Estimates, from a fitted model

Columns: ML-estimated enthalpy of formation ΔH_f [eV atom⁻¹]; ML-estimated polycrystalline bulk modulus [GPa]; ML-estimated thermal conductivity [W/(m K)]; ML-estimated elastic modulus E [GPa]
RbCaN: -0.48, 40, 2.51, 42.6
Li₃MgPO₅: -2.80, 79, 3.40, 120
Cu(GaO₂)₂: -1.85, 180, 6.2, 194
Se₃.₄Li₁₃.₆Si₄: -0.69, 32, 1.62, 62
Yb₅Sn₃: -0.76, 47, 1.37, 68
Eu2Tm9Mg8Ga6: -0.42, 54, 2.87, 82
Te₁.₇₇Co₀.₄Rh₀.₆ (P3̄m1, No. 164): -0.32, 60, 12.6, 73
SrLu₂O₄ (strontium lutetium oxide): -3.66, 130, 2.58, 177
MnP₂O₇: -2.22, 62, 5.4, 128
Al₀.₇Zr₀.₃Ru: -0.68, 200, 37.5, 251
Cs5Mn2I9: -1.45, 10, 0.57, 13.6
CaI₂(H₂O)₂ (P2₁/c, No. 14): -1.34, 18, 1.23, 22.1
Li₅NbO₅: -2.51, 90, 2.69, 155
CsBe₂SbTe₄: -0.52, 20, 0.97, 29.8
AgAs₃O₉: -1.11, 61, 6.1, 84
CoAu: 0.10, 170, 45.1, 145
LaSBr (lanthanum sulfide bromide): -2.46, 48, 1.09, 56
TeH₂: 0.10, 8, 4.76, 11.8
FeCu8GeSe7: -0.26, 72, 1.20, 71
K₀.₈₅Cs₀.₁₅I: -1.70, 12, 1.38, 14.2
MgPdBr₂Cl₂: -1.22, 17, 1.58, 22.4
YbSi4Co: -0.50, 120, 14.5, 184
Sr₂TaAs₃: -0.96, 44, 1.65, 58
AlNi2Sn: -0.42, 140, 36.3, 130
Sr₃WN₄: -1.09, 72, 2.85, 84
Na2GePb3O9: -1.36, 80, 2.51, 89
Ag₂MoS₄ (Fd3̄m, No. 227): -0.35, 24, 1.08, 26.0
Zr₂Pt: -0.83, 140, 9.3, 98
CdCs₅I₁₆Tb₃: -1.63, 13, 0.335, 17.9
Ba₃HgMo₃O₁₃: -2.41, 58, 1.58, 62
TmIS (R3̄m, No. 166): -2.06, 26, 2.14, 38.8
Lu(AsS₂)₂: -0.87, 30, 1.46, 42.7